Estimated by a model fitted to DFT

formula, system, functional, remark, (+5/+3) CTL above the VBM [eV]
m-hafnium oxide, selenium–lutetium complex (Se_O–Lu_Hf), ML-estimated HSE06, shallow levels aren't counted, 1